Machine-learning estimates, not calculations

With surrogate r2SCAN+rVV10, we obtain for LaN(100) covered by FePt(100) (remark: this method failed a lab check: work of separation) a work of separation of 3 J/m².
With surrogate r2SCAN+rVV10, we obtain for RuAl(110) on TiO2(001) (brookite structure) (remark: this method failed a lab check: a work of adhesion's change between two substrates) a work of separation of 1.5 J/m².